Tl14H19NO [Pc] by ML-r2SCAN+rVV10 -> energy separation to the next conduction band 0.14 eV
FeGe4P4 [P1] by ML-DFT (r2SCAN) -> energy separation to the next conduction band 0.15 eV
Mg2CdO2Br2 [C2/m] by ML-r2SCAN+rVV10 -> energy separation to the next conduction band 2.57 eV
Cs2AgVS4 [P21/m] by ML-DFT (r2SCAN) -> energy separation to the next conduction band 0.00 eV
Sc2Cd3GaAg3Te9 [Cm] by ML-r2SCAN+rVV10 -> energy separation to the next conduction band 0.47 eV
Sr9Ni2Ca4O14 [C2/m] by ML-DFT (r2SCAN) -> energy separation to the next conduction band 0.19 eV
FrMnO4 [I4/mmm] by ML-DFT (r2SCAN) -> energy separation to the next conduction band 0.03 eV
Ca2Mg2TiP2O11 [P-1] by ML-DFT (r2SCAN) -> energy separation to the next conduction band 0.04 eV